Rough figures, taken from calculations and perturbed at random

Calculations on a chlorine-on-sulfur substitution (Cl_S) in 2H-molybdenum(IV) sulfide (space group P6₃/mmc, No. 194) with approximate HSE06 yield a donor ionization energy (+/0) of 0.27 eV.

Calculations on a gallium vacancy defect (Vac_Ga) in zincblende gallium(III) antimonide (space group F4̄3m, No. 216) with approximate HSE06 yield an E_c − ε(2-/3-) of 0.05 eV.